Compound  Functional  Remark  Work of separation (WoS) [J/m2]
tetragonal Ca4Sb2O(001) covered by cubic Laves phase NdPt2(100)  ML-r2SCAN+rVV10  this method failed a lab check  1.52
tetragonal ZrAl3(001) covered by tetragonal Sn(100)  ML-r2SCAN+rVV10  this method failed a lab check  2.02
hexagonal perovskite Ba5Ta4O15(0001) covered by L12 NbRh3(100)  ML-r2SCAN+rVV10  this method failed a lab check  1.34
rhombohedral BaNiF6(11-20) covered by α-Ta(110)  ML-r2SCAN+rVV10  this method failed a lab check  4.57
tetragonal BaTiO3(110) covered by rhombohedral Al2O3(01-12)  ML-r2SCAN+rVV10  this method failed a lab check  1.55
Cmce Ba5Sb4(100) on Fm-3m RbH(100)  ML-r2SCAN+rVV10  this method failed a lab check  0.27
fcc Cu(111) covered by β-Mg2Si(110)  ML-r2SCAN+rVV10  this method failed a lab check  2.26
antifluorite Ir2P(110) covered by cubic CoSi(100)  ML-r2SCAN+rVV10  this method failed a lab check  3.51
tetragonal FePt(001) covered by orthorhombic perovskite SrRuO3(100)  ML-r2SCAN+rVV10  this method failed a lab check  3.68
Pnma PrScO3(101) on Pbam PbZrO3(100)  ML-r2SCAN+rVV10  this method failed a lab check  1.36
fcc Cu(100) covered by cubic TiN(100)  ML-r2SCAN+rVV10  this method failed a lab check  1.78
cubic YNiBi(110) covered by orthorhombic BaNb2O6(010)  ML-r2SCAN+rVV10  this method failed a lab check  1.17
cubic K2Pt(111) covered by cubic ZnSe(100)  ML-r2SCAN+rVV10  this method failed a lab check  0.85
tetragonal Rb2HgO2(001) covered by cubic FeS2(100)  ML-r2SCAN+rVV10  this method failed a lab check  0.26
hexagonal AlN(10-10) covered by tetragonal RbN3(001)  ML-r2SCAN+rVV10  this method failed a lab check  0.94
orthorhombic SrCO3(001) covered by fcc Pt(111), lattice match 4  ML-r2SCAN+rVV10  this method failed a lab check  0.64
Fm-3m ZrO2(110) on P21/c LaTaO4(100)  ML-r2SCAN+rVV10  this method failed a lab check  2.08
rock-salt TmN(100) covered by rhombohedral SmSI(0001)  ML-r2SCAN+rVV10  this method failed a lab check  0.34
P6/mmm TaB2(10-11) on Cmc21 Ge2ON2(110)  ML-r2SCAN+rVV10  this method failed a lab check  1.89
P6/mmm TaB2(0001) on F-43m TiPtGe(110)  ML-r2SCAN+rVV10  this method failed a lab check  4.26
I4/mmm TiAl3(112) on Fm-3m TiN(100)  ML-r2SCAN+rVV10  this method failed a lab check  1.83
I-4 Cu2ZnSnSe4(100) on Pm-3m TlBr(110), fit 3  ML-r2SCAN+rVV10  this method failed a lab check  0.33
TiO2(101) (I41/amd) covered by cubic SrF2(111)  ML-r2SCAN+rVV10  this method failed a lab check  0.73
rhombohedral CdCl2(0001) covered by monoclinic Pt3Si(11-1)  ML-r2SCAN+rVV10  this method failed a lab check  0.30